| Formula | Symmetry | System | Functional | Remark | Result |
|---|---|---|---|---|---|
| monoclinic ZrHgTl₂S₄ | C2/c, No. 15 | - | ML-r²SCAN+rVV10 | - | estimated band gap 1.26 eV |
| monolayer SnO on Mo(110) | - | - | ML-r²SCAN+rVV10 | - | unrelaxed work of separation 1.73 J/m² |
| YSb(100)/TlI(010) interface | - | - | ML-r²SCAN+rVV10 with HSE06 band edges | this method failed a lab check | electron barrier 0.59 eV |
| KF(100)/rhombohedral LaAlO₃(112̄0) heterojunction | - | - | ML-r²SCAN+rVV10 with HSE06 band edges | - | valence offset (film less substrate) -2.57 eV |
| Sc2Pd3Ni2 | R3m | - | ML-DFT-r2SCAN | - | shear modulus 48.6 GPa |
| orthorhombic CrTi₃MgS₃N₂ | Amm2, No. 38 | - | ML-DFT-r2SCAN | - | estimated band gap 0.00 eV |
| trigonal GaGeO₃ | P3̄1m, No. 162 | Cl atom occupying an O lattice site (Cl_{O}), at the chemical potential limit most favorable to the defect | ML-r²SCAN with HSE06 band edges | further charges may be stable | formation energy with Fermi level in mid gap 1.10 eV |
| triclinic C₁₈H₁₄ClN₃O₃ | P1̄, No. 2 | - | ML-r²SCAN+rVV10 | - | mean electron effective mass 8.5 electron masses |
| (0 0 1)-oriented triclinic CuAg₃F₆ surface | P1̄, No. 2 | - | ML-r²SCAN+U | - | surface energy 0.36 J/m² |
| monoclinic BeHg₃S₄ | P2/c, No. 13 | at a temperature of 300 K | ML-r²SCAN+rVV10 | - | isotopically pure lattice thermal conductivity 0.56 W/(m K) |
| monoclinic CdBa₂O₂I₂ | C2/m, No. 12 | - | ML-HSEsol | without LO-TO splitting | highest zone-center phonon frequency 527 cm⁻¹ |
| monoclinic LaBaAsS | C2/m, No. 12 | - | ML-r²SCAN+rVV10 | - | mean electron effective mass 0.35 electron masses |
| triclinic HfAl₂O₅ | P1̄, No. 2 | B atom occupying a Hf lattice site (B_{Hf}) | ML-DFT-HSE06 | further charges may be stable | transition level above valence band (+1/0) 0.90 eV |
| (0 1 2)-oriented triclinic C₁₈H₁₇ClO₂S surface | P1̄, No. 2 | - | ML-DFT-PBEsol | - | ionization potential 5.37 eV |
| triclinic Al₁₀Li₃Sb₃As₆S₁₂ | P1̄, No. 2 | - | ML-DFT-HSE06 | - | electronic permittivity 5.85 |
| monoclinic Mn₅(HVSb₄)₂(VSb₄)₂·4H₂O | C2/c, No. 15 | - | ML-DFT-HSE06 | - | estimated band gap 0.51 eV |